Surrogate-model predictions for real and hypothetical materials (not first-principles results).

compound, space group, functional, intrinsic resistivity at 300 K [μΩ-cm]
Sc2NiAgGe, R3m, ML-DFT-PBEsol, 47
VCo2P, Fm-3m, ML-DFT-PBEsol, 81
MgZrTi, Cmcm, ML-DFT (r2SCAN), 58
ThTi3, P4/n, ML-PBEsol + SOC, 121
AuGe, P63/mmc, ML-DFT (r2SCAN), 20.0
HfGeAs2S2, P-6, ML-DFT (r2SCAN), 48
NaCaNi2H6, Fm-3m, ML-DFT-PBEsol, 3.13
Ca12Mg3Ti2C10, Cm, ML-DFT (r2SCAN), 47